Estimates from a network trained on simulations for known or invented materials:

1. IrMo2S6 (space group P-6m2): ML-r2SCAN+rVV10 (remark: without LO-TO splitting) highest optical phonon frequency at Γ 455 1/cm
2. Sr7Ga6SF30 (space group R-3, No. 148): ML-r²SCAN (remark: without LO-TO splitting) highest optical phonon frequency at Γ 591 1/cm
3. cesium nickel thorium sulfide Cs2NiThS4 (space group P2_1/c, No. 14): ML-r2SCAN+rVV10 (remark: without LO-TO splitting) highest optical phonon frequency at Γ 355 1/cm
4. gadolinium bismuth aluminum oxide Gd8BiAl7O24 (space group P2/m, No. 10): ML-r²SCAN (remark: without LO-TO splitting) highest optical phonon frequency at Γ 757 1/cm
5. Pu3Rh2Br9 (space group P63/m): ML-r2SCAN+U+rVV10 (remark: without LO-TO splitting) highest optical phonon frequency at Γ 222 1/cm
6. intermetallic NpCoAl (space group P-62m, No. 189): ML-r²SCAN (remark: without LO-TO splitting) highest optical phonon frequency at Γ 304 1/cm
7. iron scandium selenide FeScSe3 (space group Ibam, No. 72): ML-r2SCAN+rVV10 (remark: without LO-TO splitting) highest optical phonon frequency at Γ 302 1/cm
8. Nd3MnAlS7 (space group P63): ML-r²SCAN (remark: without LO-TO splitting) highest optical phonon frequency at Γ 474 1/cm
9. BiOS (space group I4/mmm, No. 139): ML-r2SCAN+rVV10 (remark: without LO-TO splitting) highest optical phonon frequency at Γ 527 1/cm
10. Cr2CuPdAu2F16 (space group P-1, No. 2): ML-r2SCAN+U (remark: without LO-TO splitting) highest optical phonon frequency at Γ 625 1/cm
11. Mg2AlVGeO8 (space group R3, No. 146): ML-r²SCAN (remark: without LO-TO splitting) highest optical phonon frequency at Γ 850 1/cm
12. calcium digermanide (CaGe2) (space group R-3m, No. 166): ML-r²SCAN (remark: without LO-TO splitting) highest optical phonon frequency at Γ 252 1/cm
13. potassium yttrium oxide KY2O5 (space group Cmc2_1, No. 36): ML-r2SCAN+U (remark: without LO-TO splitting) highest optical phonon frequency at Γ 1086 1/cm
14. BiMn(GaO3)2 (space group P-1, No. 2): ML-r2SCAN+U (remark: without LO-TO splitting) highest optical phonon frequency at Γ 716 1/cm
15. KRaY3Ge2O10 (space group Fd-3m, No. 227): ML-PBE0 (remark: without LO-TO splitting) highest optical phonon frequency at Γ 792 1/cm
16. potassium indium oxide KInO2 (space group R-3m, No. 166): ML-r²SCAN (remark: without LO-TO splitting) highest optical phonon frequency at Γ 499 1/cm
17. silver calcium vanadium oxide AgCaV2O7 (space group C2, No. 5): ML-r2SCAN+U (remark: without LO-TO splitting) highest optical phonon frequency at Γ 928 1/cm
18. lithium manganese cobalt oxide Li8Mn3Co3O15 (space group P2_1, No. 4): ML-r2SCAN+U (remark: without LO-TO splitting) highest optical phonon frequency at Γ 701 1/cm
19. Li2FeGeSe4 (space group I-42m): ML-r²SCAN (remark: without LO-TO splitting) highest optical phonon frequency at Γ 330 1/cm
20. Rb3BN2 (space group C2/c, No. 15): ML-r2SCAN+rVV10 (remark: without LO-TO splitting) highest optical phonon frequency at Γ 1762 1/cm
21. ordered Mg0.5Zn0.5BeTe2 (space group C222_1, No. 20): ML-r2SCAN+rVV10 (remark: without LO-TO splitting) highest optical phonon frequency at Γ 467 1/cm
22. Cu2BeGeSe4 (space group Pmn2_1, No. 31): ML-r²SCAN (remark: without LO-TO splitting) highest optical phonon frequency at Γ 478 1/cm
23. hafnium iron nickel phosphide Hf8Fe7NiP8 (space group Cmm2, No. 35): ML-r²SCAN (remark: without LO-TO splitting) highest optical phonon frequency at Γ 399 1/cm
24. gadolinium borate (GdBO3) (space group P-1, No. 2): ML-r²SCAN (remark: without LO-TO splitting) highest optical phonon frequency at Γ 1375 1/cm
25. silver indium zirconium sulfide AgInZrS4 (space group Imma, No. 74): ML-r2SCAN+rVV10 (remark: without LO-TO splitting) highest optical phonon frequency at Γ 360 1/cm
26. zirconium sulfide Zr2S (space group Pnnm, No. 58): ML-r²SCAN (remark: without LO-TO splitting) highest optical phonon frequency at Γ 334 1/cm
27. SrBiRuFeO6 (space group Pc, No. 7): ML-r2SCAN+U (remark: without LO-TO splitting) highest optical phonon frequency at Γ 692 1/cm
28. lutetium cobalt carbide LuCoC2 (space group Amm2, No. 38): ML-r²SCAN (remark: without LO-TO splitting) highest optical phonon frequency at Γ 1380 1/cm
29. strontium tantalum manganese oxide SrTa2Mn3O10 (space group C2/c, No. 15): ML-r2SCAN+U (remark: without LO-TO splitting) highest optical phonon frequency at Γ 813 1/cm
30. MnV(PO4)2F2 (space group P-1): ML-r2SCAN+U (remark: without LO-TO splitting) highest optical phonon frequency at Γ 1152 1/cm
31. magnesium fluoride (MgF2) (space group I-42d, No. 122): ML-r²SCAN (remark: without LO-TO splitting) highest optical phonon frequency at Γ 567 1/cm
32. lead metaborate (PbB2O4) (space group Ama2, No. 40): ML-r²SCAN (remark: without LO-TO splitting) highest optical phonon frequency at Γ 1142 1/cm